In place of calculations or measurements, all entries below give a machine-learned model's estimate of what the named method would yield. Some random noise has been added.

[estimated HSE06] The pairing energy (isolated defects minus complex) for neutral defects for the Cu$_{i}$-As$_{O}$ complex in θ-alumina is 2.94 eV.
Q: What is the estimated HSE06 complex binding energy (neutral pair from neutral constituents, energy released on pairing) for Cu on W's site next to Zr on W's site in 2H-WSe2 (P63/mmc)? A: 0.52 eV.
If you need the relaxed work of separation (impurity left on the energetically preferred surface) for a film of Ti(0001) on Bi₂O₃(1̄01) (bismite structure) with an amount of Mg equivalent to 0.40 ML at the interface (remark: not checked against measurements), estimated r²SCAN gives about 4.58 J/m².
Question: For HfO₂(101) (tetragonal zirconia structure) covered first with H at an areal density of 13.4 nm^-2 and then with Re(0001) (remark: not checked against measurements), what is the work of separation after relaxation in estimated r²SCAN? Answer: 0.0 J/m².
Question: For vanadium on Zr's site next to interstitial Li in monoclinic ZrO2 (P21/c), what is the binding energy Eb (energy released on pairing) for neutral pair from neutral constituents in estimated HSE06? Answer: 1.3 eV.
When a pair made of a C-on-B substitution and a Te-on-As substitution (C(B)–Te(As)) in cubic BAs is treated with estimated HSE06, the binding energy for neutral defects (positive if bound) is about 0.7 eV.
Estimated r²SCAN interfacial work of separation for an interface holding a sheet density of 3.3e14 O atoms per cm² between W(110) and CaZrO₃(001) (orthorhombic perovskite structure) (remark: not checked against measurements): 1.6 J/m².
If estimated HSE06 is used for Bi on a lattice site neighboring Sb on a lattice site in elemental silicon, the resulting E_b (energy released on pairing) for neutral defects is about 0.4 eV.
Our estimated HSE06 estimate of the overall binding energy for a vacant site bordered by two B and one Bi in substitutional positions in diamond-cubic Ge (remark: all defects neutral) is 2.3 eV.
Property: E_b for neutral defects (positive = bound); system: a bromine dopant on a silicon site neighboring a barium dopant on a germanium site (BrSi–BaGe) in zinc-blende Si0.5Ge0.5 (an ordered alloy); estimated HSE06 value: about 3.5 eV.
Checked the estimated r²SCAN relaxed separation work (lower of the values for leaving the impurity on the film or on the substrate) for Al₃Sc(111) bonded to WSi₂(001) (molybdenum disilicide structure) with 0.25 ML of C in between (remark: not checked against measurements) and got 2.18 J/m².
If estimated r²SCAN is used for Os(0001) bonded to ReB₂(112̄0) (rhenium diboride structure) with 13.4 atoms of Cl per square nanometre in between (remark: not checked against measurements), the resulting relaxed work of separation (impurity left on the energetically preferred surface) is about 1.8 J/m².
